Approximate values from a learned model for materials that may not exist (not simulated directly):

| Crystal | Space group | System | Method | Remark | Result |
|---|---|---|---|---|---|
| amorphous Ge26Si4Te51Se19 | - | - | an ML model of a learned potential | - | density (d) 4.86 g cm⁻³ |
| V3Ru on amorphous HfSiO4 | - | - | ML-DFT (r2SCAN) | a learned potential made the glass; this method failed a lab check | gate electrode EWF 4.16 eV |
| amorphous Hf₀.₅₆Al₀.₁₈Li₀.₁₇La₀.₀₉O₁.₆₁ | - | - | ML-DFT (r2SCAN) | a learned potential made the glass | static dielectric constant 16.8 |
| Y₂ScCo₆Ni₂Ag₂ | P4/mmm | - | ML-DFT (r2SCAN) | - | G 49 GPa |
| ZnMnCrS₄ | R3m | - | ML-DFT (r2SCAN) | - | ħω_p 1.20 eV |
| SnSeS | P2₁/c | - | ML-vdW-DF3-opt2 | - | E_f -0.30 eV atom⁻¹ |
| F-43m NbFeSb(100) on I-4 Cu2ZnSnS4(001) | - | - | ML-r2SCAN+rVV10 with HSE06 band edges | - | valence-band offset (NbFeSb minus Cu₂ZnSnS₄) 0.04 eV |
| Pd on SiGe(001) | - | - | ML-r2SCAN with HSE06 band edges | this method failed a lab check | n-type barrier height 0.75 eV |
| KCeAgS₃ | Cmcm | at 300 K | ML-r2SCAN+rVV10 | - | lattice thermal conductivity without isotope scattering 1.70 W/m-K |
| Ti | P6₃/mmc | isolated Sb impurity | ML-DFT (r2SCAN) | - | heat of solution with respect to the pure elemental solute -1.33 eV |
| Mg₇Fe₉NiGe₇O₃₂ | P321 | - | ML-r2SCAN+U and HSE06 | - | ε∞ 3.67 |
| IrGa/Ge (001) Schottky junction | - | - | ML-r2SCAN with HSE06 band edges | this method failed a lab check | n-type barrier height 0.61 eV |
| Al₆Zn₄Ni₃Ir₂Pt₆ | Cm | - | ML-DFT (r2SCAN) | - | ħω_p 4.39 eV |
| InZr on amorphous HfO2 | - | - | ML-DFT (r2SCAN) | a learned potential made the glass; this method failed a lab check | gate electrode EWF 3.65 eV |
| a-SiO₂/a-HfO₂ heterostructure with a ternary oxide interlayer of 75 cation% Y and 25 cation% Tm | - | - | ML-DFT (r2SCAN) | a learned potential made the glass; this method failed a lab check; the HfO2 is largely crystalline | change in threshold voltage -0.350 V |
| K₅MnZrSbO₅F₆ | P4/nmm | - | ML-PBEsol+U | without LO-TO splitting | ω_max(Γ) 736 cm-1 |